Surrogate-model predictions

1. α-alumina (space group R-3c), sodium in an interstitial position complexed with calcium substituting for aluminum: surrogate HSE06 pair binding energy (energy cost of separating the pair) for E_F at midgap 0.61 eV
2. monoclinic gallium oxide, rhenium substituting for gallium complexed with fluorine substituting for oxygen: ML-estimated HSE06 pair binding energy (energy cost of separating the pair) for neutral defects 0.03 eV
3. aluminum nitride (AlN), zinc substituting for aluminum complexed with barium substituting for aluminum: ML-HSE06 pair binding energy (energy cost of separating the pair) for (Ba_Al-Zn_Al)′′ formed from Ba_Al′ + Zn_Al′ -0.41 eV
4. 4H-SiC (space group P63mc), vanadium (V, which isn't a vacancy) on C's site next to Zn on C's site: surrogate HSE06 pair binding energy (energy cost of separating the pair) for neutral defects 1.95 eV
5. silicon (Si), cobalt in an interstitial position complexed with substitutional tellurium: ML-HSE06 pair binding energy (energy cost of separating the pair) for (Te_Si-Co_i)^••• formed from Te_Si^•• + Co_i^• -0.83 eV
6. gallium arsenide (GaAs), vanadium in an interstitial position complexed with silicon substituting for gallium: ML-estimated HSE06 pair binding energy (energy cost of separating the pair) for (Si_Ga-vanadium_i)^• formed from Si_Ga^• + vanadium_i^× 0.18 eV
7. hafnium oxide (HfO2) (space group Pca2_1), nitrogen in an interstitial position complexed with a vacancy on the hafnium sublattice: ML-estimated HSE06 pair binding energy (energy cost of separating the pair) for (V_Hf-N_i)′′ formed from V_Hf′′′′ + N_i^•• 3.9 eV
8. zinc oxide (ZnO), nickel in an interstitial position complexed with lithium substituting for zinc: ML-predicted HSE06 pair binding energy (energy cost of separating the pair) for (Li_Zn-Ni_i)^• formed from Li_Zn′ + Ni_i^•• 1.82 eV
9. baddeleyite (zirconia), titanium substituting for zirconium complexed with titanium substituting for zirconium: ML-HSE06 pair binding energy (energy cost of separating the pair) for Fermi level at the host's own trapped hole's level -0.08 eV
10. bixbyite indium oxide, fluorine in an interstitial position complexed with sulfur substituting for oxygen: ML-predicted HSE06 pair binding energy (energy cost of separating the pair) for neutral defects 0.91 eV
11. α-quartz silica, hydrogen in an interstitial position complexed with phosphorus substituting for silicon: ML-estimated HSE06 pair binding energy (energy cost of separating the pair) for E_F at the VBM -1.18 eV
12. germanium (Ge), native germanium interstitial complexed with substitutional silicon: ML-estimated HSE06 pair binding energy (energy cost of separating the pair) for (Si_Ge-Ge_i)^× formed from Si_Ge^× + Ge_i^× 0.41 eV